Cs2NpO2Cl4 [C2/m, #12] by ML-r2SCAN+rVV10 -> conduction-band effective mass 14.3 m₀
Rb6AgAuS4 [P-1] by ML-r2SCAN+rVV10 -> conduction-band effective mass 0.73 m₀
SrBiNbO6 [P-31c, #163] by ML-r2SCAN meta-GGA -> conduction-band effective mass 0.80 m₀
SrCa3Hf3SnO12 [Pm, #6] by ML-r2SCAN meta-GGA -> conduction-band effective mass 0.62 m₀
Ba6N2Te3 [R-3c] by ML-r2SCAN+rVV10 -> conduction-band effective mass 0.89 m₀
ScSb3F18 [P-3, #147] by ML-r2SCAN+rVV10 -> conduction-band effective mass 1.05 m₀
PaTaO5 [P2221, #17] by ML-r2SCAN meta-GGA -> conduction-band effective mass 7.7 m₀
Li3AcTl2Rh2O9 [C2/m] by ML-r2SCAN meta-GGA -> conduction-band effective mass 0.70 m₀
PrMgCuMo6Se10 [Pm] by ML-r2SCAN meta-GGA -> conduction-band effective mass 2.28 m₀
Ca2Fe3O3Se2 [P1] by ML-r2SCAN meta-GGA -> conduction-band effective mass 10.6 m₀
Sr4SnI4 [C2/m, #12] by ML-r2SCAN+rVV10 -> conduction-band effective mass 0.43 m₀
TeGe2F8 [C2/m] by ML-r2SCAN+rVV10 -> conduction-band effective mass 1.29 m₀
NiHf(PO4)2 [P21/m] by ML-r2SCAN+U -> conduction-band effective mass 18.3 m₀
NaSmS2 [R-3m] by ML-r2SCAN+rVV10 -> conduction-band effective mass 0.54 m₀
Rb2Rh2NpS6 [C2/m] by ML-r2SCAN meta-GGA -> conduction-band effective mass 1.73 m₀
BaMgGeSe4 [P21/m, #11] by ML-r2SCAN+rVV10 -> conduction-band effective mass 0.64 m₀
Ba2Ra4Te3O3 [Ccce, #68] by ML-r2SCAN+rVV10 -> conduction-band effective mass 0.46 m₀
Tl3TiF6 [R-3m, #166] by ML-r2SCAN meta-GGA -> conduction-band effective mass 0.82 m₀
AsBrF8 [P-1, #2] by ML-r2SCAN+rVV10 -> conduction-band effective mass 3.7 m₀
Hg2Sb3I [C2/c] by ML-r2SCAN+rVV10 -> conduction-band effective mass 0.251 m₀
HfTeO4 [C2/m, #12] by ML-r2SCAN+rVV10 -> conduction-band effective mass 0.78 m₀
Ba5Be9AgP9 [P-1] by ML-r2SCAN meta-GGA -> conduction-band effective mass 0.66 m₀
RbPoSe3 [P-1, #2] by ML-r2SCAN+rVV10 -> conduction-band effective mass 0.35 m₀
BeTi11O20 [P-1, #2] by ML-r2SCAN+U -> conduction-band effective mass 8.4 m₀